Surrogate-model predictions

Q: What does ML-r2SCAN+rVV10 give for a Sr(001) coating on SnO2(101) (remark: this method failed a lab check: a work of adhesion's change between two substrates)?
A: The ideal work of separation is 2.96 J m-2.

Task: estimate the ML-r2SCAN+rVV10 result for a Ni3Sn4(001) (C2/m)/Pd20Te7(01-12) (R-3) stack.
Answer: ideal work of separation 2.29 J m-2

Task: estimate the ML-r2SCAN+rVV10 result for a Na(110) (Im-3m)/ScSe(100) (Fm-3m) stack.
Answer: ideal work of separation 0.48 J m-2

Q: What does ML-r2SCAN+rVV10 give for P6/mmm SrPd5(10-10) on Fm-3m InTe(100)?
A: The ideal work of separation is 2.22 J m-2.

Task: estimate the ML-r2SCAN+rVV10 result for a V3Si(100) (Pm-3n)/Ag2SiS3(001) (P21/c) stack (remark: this method failed a lab check: work of separation).
Answer: ideal work of separation 2.37 J m-2

Task: estimate the ML-r2SCAN+rVV10 result for a Ra(100) (Im-3m)/Y2Ti2O7(100) (Fd-3m) stack (remark: this method failed a lab check: work of separation).
Answer: ideal work of separation 1.12 J m-2

Q: What does ML-r2SCAN+rVV10 give for a RuP2(101) (Pnnm)/Ba2PdF6(100) (Cmce) stack?
A: The ideal work of separation is 1.07 J m-2.

Q: What does ML-r2SCAN+rVV10 give for I4/mmm In(001) on I4/mmm NbPd3(112)?
A: The ideal work of separation is 2.55 J m-2.